Estimated by a model fitted to DFT

crystal, space group, case, theory, remark, charge-state transition level (1+/1−) referenced to the VBM [eV]
rhombohedral LAO, No. 167, complex of a N substitutional on O and an As substitutional on La, estimated HSE06 hybrid DFT, shallow levels aren't counted, 2.69